All results below come from a machine-learned surrogate that estimates what the named method would give; none is a calculation or measurement. Some random noise has been added.

Next is TiC(110) (rock salt structure) coated with Ba(110), with P at an areal density of 11.4 nm^-2 at the boundary (remark: this method has passed no lab check, and failed one on pairs that react), where surrogate r2SCAN+rVV10 puts the relaxed film-substrate work of separation at 1.8 J/m2.
Note that the surrogate HSE06 neutral-pair binding energy for La2O3 (P-3m1) with one Ca atom in place of a host La atom sitting right next to the C-on-O substitution is 0.72 eV.
The surrogate r2SCAN prediction for the interfacial work of separation of Ag(111) bonded to HfSi(111) (FeB structure) with an amount of C equivalent to 1/2 ML in between (remark: not checked against measurements) is 1.40 J/m2.
Note that the surrogate r2SCAN relaxed film-substrate work of separation for the Sr(001)/ZrC(001) (rock salt structure) interface after the addition of a sheet density of 7.7e14 O atoms per cm² (remark: not checked against measurements) is about 0.23 J/m2.
Estimated interfacial segregation energy for substitutional B on the Si site at the buried interface of MoNi4 (relaxed from COD 1523776)-covered Si(111) (remark: an idealized interface) (surrogate r2SCAN): about -1.0 eV.
At the surrogate HSE06 level, the pair binding energy (neutral charge states, negative if unbound) for a defect pair in SiGe, ordered as zinc blende (the real alloy is random) with Ni substituting for Ge next to substitutional Li on the Si site is about 1.16 eV.
At the surrogate HSE06 level, the binding energy (separated minus paired, all defects neutral) for the nearest-neighbour configuration of an interstitial Mn atom and Sc at an interstitial site in silicon is 1.00 eV.
Using surrogate HSE06, we find that the pair binding energy (energy of the isolated neutral defects minus that of the neutral pair) for a complex of the Sc_i defect and Nb at an interstitial site at nearest-neighbour separation in SiGe, ordered as zinc blende (the real alloy is random) is about 1.01 eV.
[surrogate HSE06] The neutral binding energy (referenced to the two isolated neutral defects, positive if pairing is favoured) for one Au atom in place of a host Ge atom and W substituting for Ge in adjacent positions in the SiGe, ordered as zinc blende (the real alloy is random) lattice is 0.7 eV.
Q: What is the surrogate r2SCAN dopant segregation energy for a single Pd interstitial placed at the TiNi2Ga-on-Si(001) interface (remark: an idealized interface)? A: -1.8 eV.
Q: What is the surrogate HSE06 neutral binding energy (referenced to the two isolated neutral defects, positive if pairing is favoured) for the Al interstitial adjacent to one Ni atom in place of a host Ge atom in Ge? A: 2.7 eV.
We consider SiGe, ordered as zinc blende (the real alloy is random) containing a single As atom replacing Ge and interstitial O as nearest neighbours, for which the surrogate HSE06 complex binding energy (sum of the two neutral formation energies minus that of the neutral pair) is 0.3 eV.
The short answer is that the surrogate r2SCAN interfacial dopant segregation energy for a single Cu interstitial at the interface that Si(001) forms with Cu (remark: an idealized interface) is -1.7 eV.
The table lists the surrogate HSE06 defect-pair binding energy for Mo at an interstitial site and Ta on the Ge sublattice on neighbouring sites in rutile GeO2 (remark: all defects neutral) as 0.5 eV.
The surrogate r2SCAN value of the segregation energy (minimum dopant energy over interface sites minus its energy within the semiconductor) for S substituting for Si at the buried interface of NiGe-covered SiGe(110) (remark: an idealized interface) is -2.36 eV.
Surrogate r2SCAN | the Pd_i defect at an interface site in the Ta (bcc)/Si(110) stack (remark: an idealized interface) | bulk-to-interface transfer energy (dopant energy at the best interface site minus that in the semiconductor) | -2.3 eV
